Compound  Symmetry  Functional  Fermi velocity vF (rms) [×10⁵ m/s]
CaMg4Cu3Sn5Ir  #123  ML-r²SCAN  7.2